Machine-learning estimates, not calculations

Compound, Functional, Remark, Interface separation energy [J/m^2]
Pm-3m BaMoO3(100) on R-3m KErS2(0001), ML-predicted r2SCAN+rVV10, this method failed a lab check: work of separation, 0.53
hexagonal Zr₃Al₃C₅(0001)/cubic RuAl(110), ML-predicted r2SCAN+rVV10, -, 3.45